Machine-learning estimates, not calculations

Compound, Symmetry, System, Theory, Remark, Result
monoclinic HfO2, P21/c, O on Hf's site next to W on Hf's site, surrogate HSE06, shallow levels aren't counted, (3-/4-) charge transition level above the VBM 4.63 eV
α-aluminum(III) oxide, R-3c, bromine-on-oxygen substitution complexed with a carbon-on-aluminum substitution, ML-predicted HSE06, shallow levels aren't counted, (3+/2+) charge transition level above the VBM 0.31 eV